Estimated by a model fitted to DFT

magnesium monoxide (MgO), Ni–Li complex (Ni_i–Li_i) / ML-estimated HSE06 / binding energy (positive if they attract) (Li_i(+1) + Ni_i(+2) → Li_i–Ni_i(+3)): -0.72 eV
polar orthorhombic hafnium(IV) oxide (Pca2_1), Ta–In complex (Ta_Hf–In_Hf) / ML-HSE06 / binding energy (positive if they attract) (In_Hf(-1) + Ta_Hf(-4) → In_Hf–Ta_Hf(-5)): -0.38 eV
α-aluminum(III) oxide, Te–As complex (Te_O–As_O) / surrogate HSE06 / binding energy (positive if they attract) (As_O(+3) + Te_O(+2) → As_O–Te_O(+5)): 0.3 eV
rhombohedral lanthanum aluminium oxide (R-3c), Ge–Ga complex (Ge_Al–Ga_Al) / ML-HSE06 (remark: shallow levels aren't counted) / transition level above valence band (+1/0): 5.01 eV
monoclinic zirconium(IV) oxide (P2_1/c), Cr–Zn complex (Cr_i–Zn_Zr) / ML-HSE06 / binding energy (positive if they attract) (Zn_Zr(-2) + Cr_i(+3) → Zn_Zr–Cr_i(+1)): 2.43 eV
elemental silicon (Si), Na–Bi complex (Na_i–Bi_Si) / ML-predicted HSE06 (remark: shallow levels aren't counted) / transition level below conduction band (+1/0): 0.19 eV
3C-SiC (F-43m), Cl on C's site next to Mg on Si's site / ML-HSE06 / binding energy (positive if they attract) (Cl_C(+3) + Mg_Si(-2) → Cl_C–Mg_Si(+1)): 3.79 eV
zinc-blende boron monoarsenide, Cu interstitial migration, neutral charge state / surrogate HSE06 / migration barrier: 0.95 eV